# Neural-network predictions for known or invented materials (not calculations)

- Ba3Mo2O9 [R-3c], C on O's site: ML-r2SCAN with HSE06 band edges (remark: further charges may be stable) transition level above valence band (+1/0) 2.97 eV
- Ag2CdGeSeS3 [Pc, no. 7], Ge_S defect: ML-HSE06 (remark: further charges may be stable) transition level above valence band (+1/0) 0.63 eV
- copper(I) gallium oxide [R-3m, no. 166], H_i defect: ML-r2SCAN with HSE06 band edges (remark: further charges may be stable) transition level above valence band (+1/0) 0.94 eV
- BaSi4Te9 [P-6c2, no. 188], N_Te defect: ML-r2SCAN with HSE06 band edges (remark: further charges may be stable) transition level above valence band (+1/0) 0.14 eV
- Ge3PN3O4 [P63/mmc, no. 194], O_i defect: ML-HSE06 (remark: further charges may be stable) transition level above valence band (+1/0) 0.95 eV
- elemental phosphorus [P-1, no. 2], S_P defect: ML-r2SCAN+rVV10 with HSE06 band edges (remark: further charges may be stable) transition level above valence band (+1/0) 0.91 eV
- K4Rb3TmSe4S4 [P31m, no. 157], K_i defect: ML-HSE06 (remark: further charges may be stable; 4f levels left out) transition level above valence band (+1/0) 1.78 eV
- B4C [R-3m], O on C's site: ML-DD-RSH-CAM (remark: further charges may be stable) transition level above valence band (+1/0) 0.99 eV
- magnesium ditantalate [P-31m, no. 162], V_O defect: ML-DD-RSH-CAM (remark: further charges may be stable) transition level above valence band (+1/0) 5.01 eV
- SiAs4Se8 [F-43m, no. 216], Si_As defect: ML-r2SCAN+rVV10 with HSE06 band edges (remark: further charges may be stable) transition level above valence band (+1/0) 0.66 eV
- ZnMoN2 [P63/mmc, no. 194], Mo_i defect: ML-HSE06 (remark: further charges may be stable) transition level above valence band (+1/0) 0.68 eV
- Si2Br2O [Cmc21, no. 36], Br_O defect: ML-r2SCAN (remark: further charges may be stable) transition level above valence band (+1/0) 1.19 eV
- ZnSe2O5 [Pbcn], F on O's site: ML-DD-RSH-CAM (remark: further charges may be stable) transition level above valence band (+1/0) 3.24 eV
- LuHf2Sc3GeO12 [R-3, no. 148], Se_Lu defect: ML-DD-RSH-CAM (remark: further charges may be stable) transition level above valence band (+1/0) 4.36 eV
- HgCdO2 [R-3m, no. 166], H_i defect: ML-HSE06 (remark: further charges may be stable) transition level above valence band (+1/0) 1.83 eV
- MgZnSe2 [P-4m2, no. 115], Ho_Zn defect: ML-r2SCAN+rVV10 with HSE06 band edges (remark: further charges may be stable; 4f levels left out) transition level above valence band (+1/0) 2.91 eV
- Sr6OS5 [C2/m], Nb on S's site: ML-HSE06 (remark: further charges may be stable) transition level above valence band (+1/0) 2.12 eV
- BeSe [F-43m], interstitial Se: ML-HSE06 (remark: further charges may be stable) transition level above valence band (+1/0) 0.54 eV
- K7Zn3Bi2SbO12 [R3, no. 146], V_O defect: ML-r2SCAN with HSE06 band edges (remark: further charges may be stable) transition level above valence band (+1/0) 1.92 eV
- Li4Te2S6 [P-3m1], Cl on S's site: ML-r2SCAN with HSE06 band edges (remark: further charges may be stable) transition level above valence band (+1/0) 1.07 eV
- Ga4AlSb5 [R3m, no. 160], Sb_Ga defect: ML-HSE06 (remark: further charges may be stable) transition level above valence band (+1/0) 0.81 eV
- dicalcium stannide [Pnma, no. 62], Ca_i defect: ML-r2SCAN with HSE06 band edges (remark: further charges may be stable) transition level above valence band (+1/0) 0.37 eV
- Zn4O(AsO4)2 [P21/c], N on O's site: ML-r2SCAN with HSE06 band edges (remark: further charges may be stable) transition level above valence band (+1/0) 0.93 eV
- titania [P42/mnm, no. 136], H_i defect: ML-r2SCAN with HSE06 band edges (remark: further charges may be stable) transition level above valence band (+1/0) 3.24 eV
- Ba2TiGeO6 [Pm-3m, no. 221], O_i defect: ML-r2SCAN with HSE06 band edges (remark: further charges may be stable) transition level above valence band (+1/0) 0.75 eV
- minrecordite CaZn(CO3)2, Ca_i defect: ML-DD-RSH-CAM (remark: further charges may be stable) transition level above valence band (+1/0) 6.13 eV
- NaPr(SeO4)2 [P-1, no. 2], Cl_O defect: ML-HSE06 (remark: further charges may be stable; 4f levels left out) transition level above valence band (+1/0) 2.85 eV
- GaN [P63mc], Si on Ga's site: ML-HSE06 (remark: further charges may be stable) transition level above valence band (+1/0) 3.19 eV
- AgMg2InSe4 [I-42m], Al on Mg's site: ML-r2SCAN+rVV10 with HSE06 band edges (remark: further charges may be stable) transition level above valence band (+1/0) 2.17 eV
- Sr2TaN3 [C2/c, no. 15], W_Ta defect: ML-r2SCAN with HSE06 band edges (remark: further charges may be stable) transition level above valence band (+1/0) 2.68 eV
- Li8N2Se [I41md, no. 109], S_N defect: ML-HSE06 (remark: further charges may be stable) transition level above valence band (+1/0) 3.10 eV
- Ba4Sn3O10 [I4/mmm], interstitial O: ML-HSE06 (remark: further charges may be stable) transition level above valence band (+1/0) 0.77 eV